Estimated by a model fitted to DFT

trigonal SrMg2As2 (0001)/trigonal Pd3P2S8 (0001) junction by surrogate r2SCAN+rVV10 => work of separation (WoS) 0.23 J/m2
orthorhombic perovskite SrNbO3 (010)/cubic LaRh2 (110) junction by surrogate r2SCAN+rVV10 => work of separation (WoS) 2.4 J/m2
tetragonal CuGaS2 (110)/pyrochlore-type La2Zr2O7 (110) junction by surrogate r2SCAN+rVV10 => work of separation (WoS) 0.8 J/m2
interface between Na (110) and Al-terminated Ta2AlC (0001) (211 MAX type) by surrogate r2SCAN+rVV10 (remark: this method has passed no lab check, and failed one on pairs that react) => interfacial cleavage energy 1.16 J/m2
tetragonal NbPd3 (101)/cubic MgRh2O4 (110) junction by surrogate r2SCAN+rVV10 (remark: this method failed a lab check: work of separation) => work of separation (WoS) 4.67 J/m2
I4/mcm Ta2B(001) on Fm-3m KF(100) by surrogate r2SCAN+rVV10 (remark: this method failed a lab check: work of separation) => work of separation (WoS) 0.43 J/m2
face-centered cubic Pt (100)/cubic MgAl2O4 (100) junction by surrogate r2SCAN+rVV10 (remark: this method failed a lab check: work of separation) => work of separation (WoS) 1.72 J/m2
cubic LaNi2 (111)/cubic Sc3InN (100) junction by surrogate r2SCAN+rVV10 => work of separation (WoS) 2.14 J/m2
orthorhombic CoGe2 (201)/cubic ZnSe (110) junction by surrogate r2SCAN+rVV10 (remark: this method failed a lab check: work of separation) => work of separation (WoS) 0.69 J/m2
hexagonal Re (0001)/hexagonal Zr5Al3C (0001) junction by surrogate r2SCAN+rVV10 => work of separation (WoS) 4.4 J/m2
face-centered cubic Pt (111)/cubic Rb2Se (110) junction by surrogate r2SCAN+rVV10 (remark: this method failed a lab check: work of separation) => work of separation (WoS) 1.22 J/m2
cubic FeSi (100)/cubic ZnTe (100) junction by surrogate r2SCAN+rVV10 => work of separation (WoS) 1.67 J/m2
orthorhombic V3B4 (001)/orthorhombic Na3AgO2 (110) junction by surrogate r2SCAN+rVV10 (remark: this method failed a lab check: work of separation) => work of separation (WoS) 1.73 J/m2
tetragonal Hf2Si (101)/cubic C (110) junction by surrogate r2SCAN+rVV10 (remark: this method failed a lab check: work of separation) => work of separation (WoS) 4.48 J/m2
P-31m Ta2N(0001) on P63/mmc Pt2B(10-10) by surrogate r2SCAN+rVV10 => work of separation (WoS) 5.59 J/m2
NiAs-type RhTe (10-10)/monoclinic MoO2 (010) junction by surrogate r2SCAN+rVV10 => work of separation (WoS) 0.38 J/m2
Fd-3m YRh2(111) on P63/mmc MoS2(0001) by surrogate r2SCAN+rVV10 (remark: this method failed a lab check: work of separation) => work of separation (WoS) 1.88 J/m2
orthorhombic CaAg (001)/trigonal Sc2C (0001) junction by surrogate r2SCAN+rVV10 => work of separation (WoS) 1.74 J/m2
Im-3m Na(110) on Cmcm Sr3Sn2O7(100) by surrogate r2SCAN+rVV10 (remark: this method failed a lab check: work of separation) => work of separation (WoS) 0.51 J/m2
L12 ThRh3 (111)/rhombohedral Bi4Se3 (0001) junction by surrogate r2SCAN+rVV10 => work of separation (WoS) 1.97 J/m2
interface between AgMg (110) and HfSi (210) (FeB type) by surrogate r2SCAN+rVV10 (remark: this method has passed no lab check, and failed one on pairs that react) => interfacial cleavage energy 2.14 J/m2
face-centered cubic Pt (110)/MAX-phase Ti2GaN (0001) junction by surrogate r2SCAN+rVV10 => work of separation (WoS) 6.2 J/m2
tetragonal Ta2Si (112)/B2 HoHg (100) junction by surrogate r2SCAN+rVV10 => work of separation (WoS) 3.22 J/m2
face-centered cubic Rh (100)/tetragonal Ta4N5 (100) junction by surrogate r2SCAN+rVV10 => work of separation (WoS) 4.02 J/m2